| compound | functional | remark | result |
|---|---|---|---|
| interface of β-Al0.75In0.5Ga0.75O3 with β-Ga0.5Al1.5O3, strained to β-Ga2O3 (−201) | an ML model of a dielectric-dependent hybrid with spin–orbit coupling | this method failed a lab check | valence band step from β-Al1.5Ga0.5O3 to β-Al0.75In0.5Ga0.75O3 0.68 eV |
| interface of potassium niobate with sodium tantalate, strained to AgNbO3 (001) | an ML model of a dielectric-dependent hybrid with spin–orbit coupling | this method failed a lab check | valence band step from NaTaO3 to KNbO3 0.28 eV |
| interface of Bi0.5La0.5ScO3 with lead titanate, strained to Ba0.5Sr0.5Hf0.25Sn0.75O3 (001) | an ML model of a dielectric-dependent hybrid with spin–orbit coupling | this method failed a lab check | valence band step from PbTiO3 to La0.5Bi0.5ScO3 -0.29 eV |
| interface of NaNb0.75Ta0.25O3 with PbGe0.5Zr0.5O3, strained to SrTiO3 (001) | an ML model of a dielectric-dependent hybrid with spin–orbit coupling | this method failed a lab check | valence band step from PbZr0.5Ge0.5O3 to NaTa0.25Nb0.75O3 -0.96 eV |